Estimates, from a fitted model

# ML-estimated band gap energy [eV]; ML-estimated rigidity [GPa]; ML-estimated enthalpy of formation from the elements [eV/atom]; ML-estimated bulk modulus [gigapascals]; ML-estimated total thermal conductivity [W/(cm K)]
HoNiSb0.7As0.3: 0.16, 60, -1.01, 100, 0.0255
BaLa2ZnS2F6: 4.16, 38, -3.50, 75, 0.0164
tetragonal La0.01Eu0.99AsO4 (I41/amd): 3.50, 45, -2.50, 110, 0.058
cubic La0.12Ga0.342Zn0.038In0.5P (F-43m): 1.57, 36, -0.51, 74, 0.0395
KCa2Nb3S10: 1.56, 21, -1.42, 38, 0.0102
S4SrYb2: 2.39, 33, -2.28, 69, 0.0181
KAgCl2: 4.27, 9, -1.44, 27, 0.0089
Cd0.33Hg0.67Te: 0.23, 15, -0.27, 42, 0.0097
GdCdTe3: 0.95, 17, -1.01, 37, 0.0077
Ga0.9Hg0.1Sb0.91Te0.09: 0.61, 29, -0.21, 56, 0.0334
NaZnSiAgO4: 3.19, 26, -2.06, 90, 0.0164
KSi2Sb3: 0.87, 14, -0.16, 27, 0.0368
K2InGaS4: 3.26, 13, -1.20, 28, 0.0161
HoITe: 2.11, 13, -1.58, 22, 0.0152
Cd0.5Hg0.5Te: 0.38, 14, -0.32, 39, 0.0127
In1.9Fe0.1O3: 3.13, 63, -1.87, 180, 0.075